Predictions of a model fitted to DFT for known or invented materials (not first-principles results).

CdAu2SnS4 (P-42c, no. 112) by ML-r2SCAN -> bulk modulus 25.0 GPa
HfCrSi3Ge (Pnma, no. 62) by ML-r2SCAN -> bulk modulus 135 GPa
LiGa2Sn2 (I-42d, no. 122) by ML-r2SCAN -> bulk modulus 45.6 GPa
H12C14S2N7Cl6 (P2, no. 3) by ML-r²SCAN+rVV10 -> bulk modulus 14.0 GPa
La2Ru2Si2O (P-4m2, no. 115) by ML-r2SCAN -> bulk modulus 91 GPa
Ba3Fe2ScS9 (Pm-3m) by ML-r²SCAN+U -> bulk modulus 66 GPa
HgNb3Mg6 (P6322) by ML-r2SCAN -> bulk modulus 74 GPa
KHf3C4 (P63/mmc, no. 194) by ML-r2SCAN -> bulk modulus 137 GPa
Sr14Si7Mo4Pd7W (P42/mcm) by ML-r2SCAN -> bulk modulus 45.3 GPa
Te2H15C6N (P-3m1, no. 164) by ML-r²SCAN+rVV10 -> bulk modulus 12.4 GPa
ordered SrIn0.25Ga0.75 (Pmm2, no. 25) by ML-r2SCAN -> bulk modulus 31.0 GPa
LaZrIn2Bi5 (I4/mmm) by ML-r2SCAN -> bulk modulus 54 GPa
Dy2Zr3Ge (I4/mcm, no. 140) by ML-r2SCAN -> bulk modulus 76 GPa
ordered Hf0.5Zr0.5Ni (Pmma, no. 51) by ML-r2SCAN -> bulk modulus 149 GPa
ZrCo4Sn (F-43m, no. 216) by ML-r2SCAN -> bulk modulus 160 GPa
Fe3Co48Si4P9 (Pmma) by ML-r2SCAN -> bulk modulus 213 GPa
Bi2IrO6 (Pc, no. 7) by ML-r2SCAN -> bulk modulus 91 GPa
Ni7AlAs2 (I-4m2, no. 119) by ML-r2SCAN -> bulk modulus 185 GPa
Gd3ZnGaS7 (P63) by ML-r2SCAN -> bulk modulus 60 GPa
CoNi2S6 (P-31m, no. 162) by ML-r²SCAN+rVV10 -> bulk modulus 62 GPa
LaK2 (Fd-3m) by ML-PBEsol -> bulk modulus 9.8 GPa
Y2MgBi2Te7 (R32) by ML-r²SCAN+rVV10 -> bulk modulus 33.6 GPa
Ta2Be15Pd3PtRh2 (Pbcm, no. 57) by ML-r2SCAN -> bulk modulus 189 GPa
HfNi5Sb (P4/mmm, no. 123) by ML-r2SCAN -> bulk modulus 162 GPa
Zn6TeSeO8F8 (Pm, no. 6) by ML-r²SCAN+rVV10 -> bulk modulus 112 GPa
Y4SeS2 (Pmmm, no. 47) by ML-r2SCAN -> bulk modulus 79 GPa
Ba3Si10Ge5Pd9 (Pca21) by ML-r2SCAN -> bulk modulus 101 GPa
Y2Ni3 (Cmce, no. 64) by ML-r2SCAN -> bulk modulus 103 GPa
CaZr3Al12NiPt4 (P-62m, no. 189) by ML-r2SCAN -> bulk modulus 131 GPa
FePdAs6 (C2/m, no. 12) by ML-r2SCAN -> bulk modulus 113 GPa
Sr2ScZn5Ga4Co4 (Pm, no. 6) by ML-r2SCAN -> bulk modulus 70 GPa
Bi3O3N (Pmc21, no. 26) by ML-r2SCAN -> bulk modulus 33.4 GPa